Estimated by a model fitted to DFT

monoclinic hafnium oxide (space group #14), O–Be complex (O_i–Be_Hf)
functional: estimated HSE
binding energy E_b for Be_Hf^{-2} + O_i^{0} → (Be_Hf–O_i)^{-2} (energy released on pairing): 0.89 eV

α-Al2O3 (space group R-3c), Ge on Al's site next to interstitial Mn
functional: ML-HSE
binding energy E_b for Ge_Al^{+1} + Mn_i^{0} → (Ge_Al–Mn_i)^{+1} (energy released on pairing): 0.66 eV

monoclinic zirconia, vanadium at an interstitial site neighboring a missing O atom
functional: ML-predicted HSE
binding energy E_b for v_O^{0} + vanadium_i^{0} → (v_O–vanadium_i)^{0} (energy released on pairing): 1.21 eV

bixbyite indium oxide, Ge–As complex (Ge_In–As_In)
functional: ML-predicted HSE
binding energy E_b for As_In^{+2} + Ge_In^{+1} → (As_In–Ge_In)^{+3} (energy released on pairing): -0.34 eV

aluminum nitride, Zn–Zn complex (Zn_Al–Zn_Al)
functional: ML-estimated HSE
binding energy E_b for Fermi energy at the valence band edge (energy released on pairing): 0.06 eV

BN (space group F-43m), Zn on B's site next to interstitial O
functional: ML-HSE
binding energy E_b for Zn_B^{0} + O_i^{0} → (Zn_B–O_i)^{0} (energy released on pairing): 0.58 eV

gallium arsenide, Re–Mg complex (Re_Ga–Mg_Ga)
functional: surrogate HSE
binding energy E_b for neutral pair from neutral constituents (energy released on pairing): 1 eV

gallium nitride, Cu–Cd complex (Cu_i–Cd_Ga)
functional: estimated HSE
binding energy E_b for Fermi energy at the valence band edge (energy released on pairing): 0.84 eV